ML-r2SCAN+rVV10 with HSE06 band edges predicts that tetragonal AgIn5Se8(001) on tetragonal Bi2O2Te(112) has a hole barrier from AgIn5Se8 into Bi2O2Te of -1.08 eV.
ML-r2SCAN+rVV10 with HSE06 band edges predicts that cubic MnS(100) on cubic SrO(100) has a hole barrier from MnS into SrO of 2.05 eV.